# Neural-network predictions for known or invented materials (not calculations)

| Formula | Symmetry | Case | Theory | Result |
|---|---|---|---|---|
| Hf10Au3Sb3(111) slab | Pmm2 | - | ML-RPBE | adsorption energy of H by RPBE -1.05 eV |
| Ga2AlC | P63/mmc | (10-10) surface | ML-RPBE | adsorption energy of O by RPBE -0.93 eV |
| Y4Zr2Nb4CoIr(011) slab | Pmmn | - | ML-RPBE | adsorption energy of CO by RPBE -2.80 eV |
| FrLi5Mg3Bi3P(110) slab | F-43m | - | ML-RPBE | adsorption energy of O by RPBE -0.51 eV |
| Gd2Zn2O5 | Pbcn | (110) surface | an ML model of the study of adsorption in HSE06+D4 (starting from r2SCAN+rVV10's structures) | adsorption energy of CO by HSE06+D4 -0.66 eV |
| Ca2La9Co13 | P63/mmc | (10-11) surface | ML-RPBE | adsorption energy of H by RPBE -0.61 eV |
| TiCr3Ir2C2(0001) slab | P3m1 | - | an ML model of the study of adsorption in HSE06 (starting from r2SCAN's structures) | adsorption energy of CO by HSE06 -2.04 eV |
| ZnAl(110) slab | Pm-3m | - | ML-r2SCAN meta-GGA | adsorption energy of COOH by r2SCAN -1.03 eV |
| Ni2ZnSi(0001) slab | P6_3/mmc | - | ML-RPBE | adsorption energy of H by RPBE -0.37 eV |
| Cr2IrPt(041) slab | Pmmm | - | ML-r2SCAN meta-GGA | adsorption energy of NH3 by r2SCAN -1.17 eV |
| KCoPO4·H2O(010) slab | Pc | - | an ML model of the study of adsorption in HSE06+D4 (starting from r2SCAN's structures) | adsorption energy of CO by HSE06+D4 -0.39 eV |
| BaCa2Sc2Cu2Re | P3m1 | (11-20) surface | ML-RPBE | adsorption energy of H by RPBE -0.72 eV |
| Mg2Au2Al3(11-3) slab | C2/m | - | ML-RPBE | adsorption energy of O by RPBE -1.65 eV |
| Hf2TlC(21-30) slab | P6_3/mmc | - | ML-BEEF-vdW, on RPBE's structures | adsorption energy of H by BEEF-vdW -0.84 eV |
| Co4Si3Te5(100) slab | P2_1 | - | an ML model of the study of adsorption in HSE06 (starting from r2SCAN's structures) | adsorption energy of S by HSE06 -0.35 eV |
| CaTm3In3SO13(10-14) slab | R-3c | - | an ML model of the study of adsorption in HSE06+D4 (starting from r2SCAN's structures) | adsorption energy of H2O by HSE06+D4 -1.42 eV |
| Y2NiTc(110) slab | Fm-3m | - | an ML model of the study of adsorption in HSE06 (starting from r2SCAN's structures) | adsorption energy of H by HSE06 -1.20 eV |
| ZnHf3As2(0001) slab | P6_3/mmc | - | ML-RPBE | adsorption energy of N by RPBE -2.58 eV |
| YMgCo2Ni2(100) slab | Imm2 | - | ML-RPBE | adsorption energy of S by RPBE -2.75 eV |
| Ta4ZnGa(110) slab | P4/mcc | - | ML-RPBE | adsorption energy of CH3 by RPBE -0.02 eV |
| CoPt3Si4(0001) slab | R-3 | - | ML-r2SCAN meta-GGA | adsorption energy of N by r2SCAN -0.09 eV |
| CuCo5S8(331) slab | F-43m | - | ML-r2SCAN meta-GGA | adsorption energy of OH by r2SCAN 0.30 eV |
| Ni15AlSn4(111) slab | P4_2/m | - | ML-r2SCAN meta-GGA | adsorption energy of OH by r2SCAN -0.80 eV |
| NbAl2C3(0001) slab | R-3m | - | ML-BEEF-vdW, on RPBE's structures | adsorption energy of H by BEEF-vdW -0.74 eV |